Surrogate-model predictions

When the W$_{Ga}$-Br$_{Sb}$ complex in GaSb-I is calculated with ML-estimated hybrid DFT (HSE06), the binding energy (positive if they attract) (Br_Sb(0) + W_Ga(-1) → Br_Sb–W_Ga(-1)) is 0.76 eV.